| compound | functional | remark | static dielectric constant |
|---|---|---|---|
| amorphous Si70Ti30 oxide | ML-r2SCAN meta-GGA | a learned potential made the glass | 6.12 |
| GeSiSeS glass (atomic ratio Ge:Si:Se:S = 18:26:26:30) | ML-r2SCAN meta-GGA | a learned potential made the glass | 8.5 |
| Ti–La–Mg–P–O glass (21.5 at.% Ti, 8.4 at.% La, 5.5 at.% Mg, 1.1 at.% P and 63.6 at.% O) | ML-r2SCAN meta-GGA | a learned potential made the glass | 23.8 |
| Zn–Zr–In–O glass (17.6 at.% Zn, 13.1 at.% Zr, 10.2 at.% In and 59.1 at.% O) | ML-r2SCAN meta-GGA | a learned potential made the glass | 18.0 |
| amorphous Ge48Sb5B28Te19 | ML-r2SCAN meta-GGA | a learned potential made the glass | 22.3 |
| amorphous Al87Si8Ca5 oxide | ML-r2SCAN meta-GGA | a learned potential made the glass | 8.4 |
| Al–Ti–Y–O glass (18.5 at.% Al, 11.7 at.% Ti, 7.5 at.% Y and 62.3 at.% O) | ML-r2SCAN meta-GGA | a learned potential made the glass | 15.8 |
| La–Te–Al–O glass (27.1 at.% La, 9.2 at.% Te, 1.9 at.% Al and 61.8 at.% O) | ML-r2SCAN meta-GGA | a learned potential made the glass | 21.2 |
| La–Zr–Mg–B–O glass (19.9 at.% La, 8.7 at.% Zr, 7.6 at.% Mg, 3.6 at.% B and 60.2 at.% O) | ML-r2SCAN meta-GGA | a learned potential made the glass | 22.0 |
| Si–Ga–O glass (32.5 at.% Si, 1 at.% Ga and 66.5 at.% O) | ML-r2SCAN meta-GGA | a learned potential made the glass | 3.85 |
| amorphous Ge24Sb25Se51 | ML-r2SCAN meta-GGA | a learned potential made the glass | 21.9 |
| Zr–Ge–Ti–Ba–O glass (18.7 at.% Zr, 7.5 at.% Ge, 5.8 at.% Ti, 2 at.% Ba and 66 at.% O) | ML-r2SCAN meta-GGA | a learned potential made the glass | 18.4 |
| SiBN:H glass (25 at.% Si, 22 at.% B, 13 at.% N and 40 at.% H, 2.616 g/cc) | ML-r2SCAN meta-GGA | a learned potential made the glass | 12.3 |
| Si–B–O glass (32.78 at.% Si, 0.67 at.% B and 66.56 at.% O) | ML-r2SCAN meta-GGA | a learned potential made the glass | 3.75 |
| Si–B–Al–O glass (21.7 at.% Si, 9.3 at.% B, 4.6 at.% Al and 64.3 at.% O) | ML-r2SCAN meta-GGA | a learned potential made the glass | 3.94 |
| Zr–Ti–Si–O glass (19.3 at.% Zr, 8 at.% Ti, 6 at.% Si and 66.7 at.% O) | ML-r2SCAN meta-GGA | a learned potential made the glass | 19.3 |